Within an ML model of the study of adsorption in HSE06+D4 (starting from r2SCAN's structures), the (10-12) surface of Mo2GeC (P63/mmc) is found to have a HSE06+D4 adsorption energy of oxygen of -0.91 eV.
Within ML-r2SCAN, a Pd₃La₄O₈(105) slab (I4/mmm, #139) is found to have a meta-GGA (r2SCAN) adsorption energy for *H of -1.13 eV.
Within ML-r2SCAN, an AuTeSe₄(101) slab (C2/m, #12) is found to have a meta-GGA (r2SCAN) adsorption energy for *H of -0.06 eV.
Within ML-RPBE, the (110) surface of Sr3PbO4 (Pm-3m) is found to have a ΔE_ads(CO) at the RPBE level of -0.37 eV.